Machine-learning estimates (not calculations)

| crystal | functional | remark | work of adhesion (Wad) [J/m^2] |
|---|---|---|---|
| Hf5P2S4 in bilayer form | ML-r2SCAN+rVV10 | this method failed a lab check | 0.39 |
| NaInI4O12 in bilayer form | ML-r2SCAN+rVV10 | this method failed a lab check | 0.76 |
| bilayer Ta2PtS6 | ML-r2SCAN+rVV10 | this method failed a lab check | 0.34 |
| MgFe2S4 in bilayer form | ML-r2SCAN+rVV10 | this method failed a lab check | 0.34 |